compound	space group	case	theory	remark	result
Al0.1875Ga0.8125As0.0625P0.9375/GaAs0.5625P0.4375, strained to GaAs (001)	-	-	ML-HSE06 + spin-orbit coupling	this method failed a lab check	VBO (first layer relative to the second layer) -0.24 eV
Sn4Te3Se	Cmmm	-	ML-r2SCAN+rVV10	-	bulk modulus 48.5 GPa
NaNiO2	Pmmn	(010) surface	ML-r2SCAN+U+rVV10	-	IP 4.16 eV
amorphous InWSiO$_{x}$ (In:W:Si = 85:9:6)	-	-	ML-r²SCAN	a learned potential made the glass	total dielectric constant (electronic + ionic) 16.3
Nb	-	dilute-limit Ru incorporation	ML-r²SCAN	-	solution enthalpy referenced to the pure solute element -1.14 eV
Mg2FePtGe2	Ibam	-	ML-r²SCAN	-	plasma frequency ωp 2.28 eV
AgZr5Te8 (111)	F-43m	-	ML-r²SCAN	-	surface energy 0.39 J m-2
Ba3SmRhO6	R-3c	barium interstitial migration, ion charge: 2, path: the easiest	ML-HSE06 on a learned potential's paths	-	migration barrier 0.35 eV
TbNiZn11	C2/m	-	ML-r²SCAN	-	bulk modulus 103 GPa
Cs2Bi4Se7 (10-1)	P2_1/m	-	ML-r²SCAN	-	IP 4.50 eV
Sn3Ga4O9 (100)	P-1	-	ML-r²SCAN	-	IP 5.52 eV
InAs/Al0.625Ga0.375As0.3125Sb0.6875, strained to InAs (001)	-	-	ML-HSE06 + spin-orbit coupling	this method failed a lab check	CBO (second layer relative to the first layer) 1.22 eV
Al5As3S3	Pc	(010) surface, from the bulk band edges	ML-HSE06	-	IP 6.28 eV
Si8S7O	R3m	-	ML-r2SCAN+rVV10	-	bulk modulus 34.2 GPa
Nb2Mo2MnBeAuSi	P4/mbm	-	ML-r²SCAN	-	formation energy per atom -0.26 eV/atom
Li3TaGa4Se3O4	P-1	-	ML-HSE06	-	estimated band gap 1.42 eV
Zn2O(SO4)	C2/m	-	ML-r2SCAN+U	-	me* 0.45 m_0
CoZn13 in contact with InAs (100)	-	-	ML-r²SCAN	-	interfacial energy γ 0.67 J m-2
CuP2O6	C2/m	neutral phosphorus vacancy, P-rich chemical potentials	ML-r²SCAN	-	E_form 11.11 eV
In0.1875Al0.125Ga0.6875As0.875P0.125/In0.75Al0.25P, strained to AlP (001)	-	-	ML-HSE06 + spin-orbit coupling	this method failed a lab check	CBO (second layer relative to the first layer) -0.11 eV
Sn3IrSI12F	Pmmn	-	ML-r2SCAN+rVV10	-	hole mass 2.07 m_0
Hf6Cd4Tl2Sb3	C2/m	(001) surface	ML-LDA	-	vacuum work function 4.38 eV
Sr4InGa7O16	P-4	-	ML-HSE06 with spin-orbit coupling where it matters, over all directions	-	me* 0.38 m_0
cubic MgAu (100)/rhombohedral Bi4Te3 (10-11)	-	-	ML-r2SCAN+rVV10 with HSE06 band edges	this method failed a lab check	electron barrier height 0.00 eV